Surrogate-model predictions for known or invented materials:

ML-DFT (r2SCAN) gives crystalline AlHf deposited on amorphous ZrO2 (remark: a learned potential made the glass) a unrelaxed work of separation of 3.62 J/m².
ML-DFT (r2SCAN) predicts that Cu3W on amorphous Al2O3 with 2 O/nm² between them (remark: a learned potential made the glass) has a unrelaxed work of separation of 1.80 J/m².
ML-DFT (r2SCAN) gives crystalline NbTaN2 deposited on amorphous HfSiO4, with 4.5 O/nm² at the interface (remark: a learned potential made the glass) a unrelaxed work of separation of 3.11 J/m².
ML-DFT (r2SCAN) predicts that crystalline Zr3ScN4 deposited on amorphous ZrO2 (remark: a learned potential made the glass) has a unrelaxed work of separation of 2.49 J/m².
ML-DFT (r2SCAN) predicts that Os3Pt deposited on amorphous Al2O3 (remark: a learned potential made the glass) has a unrelaxed work of separation of 1.52 J/m².
ML-DFT (r2SCAN) predicts that crystalline OsScN2 deposited on amorphous HfSiO4 (remark: a learned potential made the glass) has a unrelaxed work of separation of 1.55 J/m².
ML-DFT (r2SCAN) predicts that Zn on amorphous Al2O3 with 2 O/nm² between them (remark: a learned potential made the glass) has a unrelaxed work of separation of 1.82 J/m².
ML-DFT (r2SCAN) gives AuPd deposited on amorphous ZrO2 (remark: a learned potential made the glass) a unrelaxed work of separation of 0.85 J/m².
ML-DFT (r2SCAN) gives crystalline Hf3WN4 on amorphous Al2O3 with 2 O/nm² between them (remark: a learned potential made the glass) a unrelaxed work of separation of 3.74 J/m².
ML-DFT (r2SCAN) gives crystalline HfMg on amorphous HfO2 (remark: a learned potential made the glass) a unrelaxed work of separation of 3.22 J/m².
ML-DFT (r2SCAN) gives ZnPt deposited on amorphous Al2O3 (remark: a learned potential made the glass) a unrelaxed work of separation of 1.29 J/m².
ML-DFT (r2SCAN) predicts that Hf3Mo deposited on amorphous Al2O3 (remark: a learned potential made the glass) has a unrelaxed work of separation of 3.74 J/m².
ML-DFT (r2SCAN) predicts that crystalline Zn deposited on amorphous Al2O3 (remark: a learned potential made the glass) has a unrelaxed work of separation of 0.62 J/m².
ML-DFT (r2SCAN) gives crystalline HfO deposited on amorphous ZrO2 (remark: a learned potential made the glass) a unrelaxed work of separation of 3.20 J/m².
ML-DFT (r2SCAN) gives Co3Zr deposited on amorphous HfO2 (remark: a learned potential made the glass) a unrelaxed work of separation of 3.01 J/m².
ML-DFT (r2SCAN) gives largely disordered Zr3Ca deposited on amorphous ZrO2 (remark: a learned potential made the glass) a unrelaxed work of separation of 4.46 J/m².
ML-DFT (r2SCAN) predicts that Cd3Ti deposited on amorphous HfSiO4 (remark: a learned potential made the glass) has a unrelaxed work of separation of 0.76 J/m².
ML-DFT (r2SCAN) predicts that Cr3Ba on amorphous SiO2 (remark: a learned potential made the glass) has a unrelaxed work of separation of 2.09 J/m².
ML-DFT (r2SCAN) gives crystalline ZnRu deposited on amorphous Al2O3 (remark: a learned potential made the glass) a unrelaxed work of separation of 1.25 J/m².
ML-DFT (r2SCAN) gives SiTa deposited on amorphous HfO2 (remark: a learned potential made the glass) a unrelaxed work of separation of 1.78 J/m².
ML-DFT (r2SCAN) predicts that RhIr deposited on amorphous ZrO2 (remark: a learned potential made the glass) has a unrelaxed work of separation of 1.84 J/m².
ML-DFT (r2SCAN) predicts that Ti3Si deposited on amorphous HfO2 (remark: a learned potential made the glass) has a unrelaxed work of separation of 3.52 J/m².
ML-DFT (r2SCAN) predicts that La3Ir deposited on amorphous HfO2, with 2 O/nm² at the interface (remark: a learned potential made the glass) has a unrelaxed work of separation of 3.26 J/m².
ML-DFT (r2SCAN) gives Pt3Ru on amorphous SiO2 (remark: a learned potential made the glass) a unrelaxed work of separation of 0.48 J/m².